Estimated by a model fitted to DFT

Q: What does ML-predicted HSE06 give for the Mn-Na pair (Mn_i–Na_i) in baddeleyite-type HfO2?
A: The binding energy (positive if they attract) (Mn_i(+2) + Na_i(+1) → Mn_i–Na_i(+3)) is -0.3 eV.